{"formula": "crystalline Mo3Zn on amorphous ZrO2", "xc": "ML-DFT-r2SCAN", "remark": "a learned potential made the glass", "rigid work of separation [J/m²]": 2.39}
{"formula": "a-HfO2–TcY interface", "xc": "ML-DFT-r2SCAN", "remark": "a learned potential made the glass", "rigid work of separation [J/m²]": 3.28}